Wherever a method is named below, the value is a machine-learned estimate of what it would give, not a calculation or measurement. Some random noise has been added.

The binding energy (energy released when two neutral defects form a neutral pair) that ML-predicted HSE06 assigns to the first-neighbour pair formed by an extra Pd atom between lattice sites and S occupying one C site in SiC (F-43m) is 0.7 eV.
ML-predicted HSE06 predicts the binding energy (drop in energy from two distant neutral defects to one neutral pair) for the 1NN complex of the Ti interstitial with an interstitial Pd atom in rutile TiO2 to be 0.3 eV.
The ML-predicted HSE06 functional places the pair binding energy (neutral charge states, negative if unbound) for an adsorbed Ru atom immediately neighbouring a vacant Mo site in monolayer MoSe2 at 5.5 eV.
Turning to substitutional Zn on the Ti site in the first coordination shell of the Si-on-O substitution in anatase TiO2, the ML-predicted HSE06 pairing energy (isolated neutral defects minus neutral pair, positive if bound) amounts to 2.47 eV.
